Estimates, from a fitted model

For each compound: ML-estimated thermal conductivity [W/m·K]; ML-estimated mean atomic volume [Å^3]; ML-estimated incompressibility [GPa]; ML-estimated formation enthalpy [eV/atom]
NdFe2P2 = 8.0 15.36 101 -0.97
NaFe$_{0.49}$Cu$_{0.51}$As (sodium iron copper arsenide) = 2.63 19.57 40.9 -0.38
Yb$_2$ScRhO$_6$ (ytterbium scandium rhodium oxide) = 3.75 11.61 180 -3.08
SrLa$_2$Se$_2$F$_4$ = 2.31 19.33 79 -3.59
Na3DyB2O6 = 1.95 11.98 77 -2.76
InGeSe$_3$ = 1.47 25.4 38.2 -0.50
Rb$_5$GeAs$_3$ = 0.72 35.2 17.9 -0.52
Cd$_2$PdBr$_6$ (cadmium palladium bromide) = 1.05 28.4 22.4 -0.82